Estimated by a model fitted to DFT

tetragonal NbPd3 (001) deposited on cubic MgSc2S4 (100) was studied in ML-r²SCAN+rVV10 (remark: this method failed a lab check: work of separation), where its work of separation per unit area equals 1.88 J/m2.